Estimates, from a fitted model

Cu3 Ni1 O2: ML-estimated static dielectric constant = 9